{"compound": "a-Si25.2Y15.4O30.9N28.5", "method": "ML-r2SCAN+rVV10", "remark": "a learned potential made the glass", "Young's modulus [GPa]": 132}
{"compound": "amorphous tantalum aluminum silicon oxide (Ta0.54Al0.37Si0.09O2.085)", "method": "ML-r2SCAN+rVV10", "remark": "a learned potential made the glass", "Young's modulus [GPa]": 97}
{"compound": "amorphous Co-Si-B-Cr alloy (13 at.% Si, 9 at.% B and 7 at.% Cr, balance Co)", "method": "ML-DFT (r2SCAN)", "remark": "a learned potential made the glass; the modulus is about 15% above a fully relaxed glass's", "Young's modulus [GPa]": 169}
{"compound": "non-crystalline ZnGeTiOx (Zn:Ge:Ti = 70:19:11)", "method": "ML-r2SCAN+rVV10", "remark": "a learned potential made the glass", "Young's modulus [GPa]": 90}
{"compound": "a-(Te0.56Sn0.32Ge0.12)O2", "method": "ML-r2SCAN+rVV10", "remark": "a learned potential made the glass", "Young's modulus [GPa]": 60}
{"compound": "amorphous lanthanum aluminum zirconium oxide (La0.6Al0.33Zr0.07O1.535)", "method": "ML-r2SCAN+rVV10", "remark": "a learned potential made the glass", "Young's modulus [GPa]": 90}
{"compound": "amorphous Zr-Ni-Al alloy (29 at.% Ni and 25 at.% Al, balance Zr)", "method": "ML-DFT (r2SCAN)", "remark": "a learned potential made the glass; the modulus is about 15% above a fully relaxed glass's", "Young's modulus [GPa]": 101}
{"compound": "amorphous Ti65Ta21Zr14", "method": "ML-DFT (r2SCAN)", "remark": "a learned potential made the glass; the modulus is about 15% above a fully relaxed glass's", "Young's modulus [GPa]": 86}
{"compound": "amorphous tantalum silicon lead aluminum oxide (Ta0.38Si0.28Pb0.26Al0.08O1.89)", "method": "ML-r2SCAN+rVV10", "remark": "a learned potential made the glass", "Young's modulus [GPa]": 58}
{"compound": "a-C:H (4 at.% H, ρ = 2.745 g/cm³)", "method": "ML-r2SCAN+rVV10", "remark": "a learned potential made the glass", "Young's modulus [GPa]": 511}
{"compound": "a-Ba2N3 (ρ = 2.994 g/cm³)", "method": "ML-r2SCAN+rVV10", "remark": "a learned potential made the glass", "Young's modulus [GPa]": 92}
{"compound": "amorphous barium hafnium magnesium aluminum oxide (Ba0.58Hf0.25Mg0.11Al0.06O1.28)", "method": "ML-r2SCAN+rVV10", "remark": "a learned potential made the glass", "Young's modulus [GPa]": 57}
{"compound": "amorphous lead hafnium oxide (Pb0.74Hf0.26O1.26)", "method": "ML-r2SCAN+rVV10", "remark": "a learned potential made the glass", "Young's modulus [GPa]": 42.5}
{"compound": "a-Zr-H (8 at.% H, balance Zr, ρ = 2.062 g/cm³)", "method": "ML-r2SCAN+rVV10", "remark": "a learned potential made the glass", "Young's modulus [GPa]": 68}
{"compound": "amorphous Zn70Sn23W7 oxide", "method": "ML-r2SCAN+rVV10", "remark": "a learned potential made the glass", "Young's modulus [GPa]": 100}
{"compound": "amorphous Hf75Sr25 oxynitride with 40% N", "method": "ML-r2SCAN+rVV10", "remark": "a learned potential made the glass", "Young's modulus [GPa]": 117}